crystal; symmetry; case; theory; ionization energy [eV]
Bi2Ca3Te6; R-3m, No. 166; (0001) surface, from the bulk band edges; ML-HSE; 5.53
Sr9Ca3B8As16; P1; (010) surface, from the bulk band edges; ML-r²SCAN; 3.86
copper tungstate; P2/c, No. 13; (110) surface, from the bulk band edges; ML-r²SCAN; 7.58
La3GaO6; Cmc21; (110) surface, from the bulk band edges; ML-HSE; 5.70
calcium zirconium borate; R3, No. 146; (01-12) surface, from the bulk band edges; ML-HSE; 8.48
GdCuS2; P21/c; (11-1) surface, from the bulk band edges; ML-HSE; 5.45
LuO2; P2_1/c, No. 14; (100) surface, from the bulk band edges; ML-HSE; 7.07
SnHfSr2O6; Fm-3m, No. 225; (331) surface, from the bulk band edges; ML-HSE; 6.60
NiP2O6; Pbcn; (112) surface, from the bulk band edges; ML-HSE; 9.76
PbBi2O4; C2; (100) surface, from the bulk band edges; ML-r²SCAN; 4.95
PbSn2FeO6; R-3, No. 148; (0001) surface, from the bulk band edges; ML-HSE; 4.68
Ac2AsH2Cl; P-3m1, No. 164; (0001) surface, from the bulk band edges; ML-r²SCAN+rVV10; 4.82